Surrogate-model predictions

estimated HSE06 gives the La-La pair (LaIn–LaIn) in InGaZnO₄ (P2/m, No. 10) (an ordered alloy) a binding energy of the complex (EF at midgap, energy released on pairing) of 0.03 eV. surrogate HSE06 predicts that the Be-N pair (Be_Hf–Nᵢ) in monoclinic HfO₂ (P2₁/c, No. 14) has a binding energy of the complex (neutral pair from neutral constituents, energy released on pairing) of 4.81 eV. estimated HSE06 predicts that interstitial K next to interstitial K in 4H-SiC (P63mc) has a binding energy of the complex (EF at the VBM, energy released on pairing) of -0.28 eV. ML-estimated HSE06 gives the Br-C pair (Br_Si–Cᵢ) in diamond cubic Si a binding energy of the complex (neutral pair from neutral constituents, energy released on pairing) of 2.1 eV. ML-HSE06 gives the Li-Y pair (LiAl–YAl) in alpha-Al₂O₃ a binding energy of the complex (neutral pair from neutral constituents, energy released on pairing) of 0.74 eV. surrogate HSE06 predicts that the K-Sc pair (KSi–ScSi) in α-quartz SiO₂ has a binding energy of the complex ((K_Si-Sc_Si)[0] from K_Si[+1] + Sc_Si[−1], energy released on pairing) of 2.07 eV. surrogate HSE06 predicts that C on Al's site next to Sr on La's site in rhombohedral LaAlO3 (R-3c) has a binding energy of the complex ((C_Al-Sr_La)[−2] from C_Al[−1] + Sr_La[−1], energy released on pairing) of 0.01 eV. ML-predicted HSE06 gives the Y-Zn pair (YGa–ZnGa) in wurtzite GaN a binding energy of the complex (EF at the VBM, energy released on pairing) of 0.12 eV. ML-predicted HSE06 predicts that Mg on Cd's site next to Sc on Cd's site in zinc-blende CdTe (F-43m) has a binding energy of the complex ((Mg_Cd-Sc_Cd)[+1] from Mg_Cd[0] + Sc_Cd[+1], energy released on pairing) of 0.04 eV. surrogate HSE06 gives the Si-Cu pair (Si_C–Cuᵢ) in cubic diamond (C) a binding energy of the complex ((Si_C-Cuᵢ)[+1] from Si_C[0] + Cuᵢ[+1], energy released on pairing) of 0.09 eV. ML-estimated HSE06 gives the As-Ti pair (AsGa–TiGa) in cubic GaAs a binding energy of the complex (neutral pair from neutral constituents, energy released on pairing) of 0.21 eV. estimated HSE06 gives the Mn-P pair (MnSi–PSi) in beta-Si₃N₄ a binding energy of the complex ((Mn_Si-P_Si)[−5] from Mn_Si[−2] + P_Si[−3], energy released on pairing) of -1.57 eV.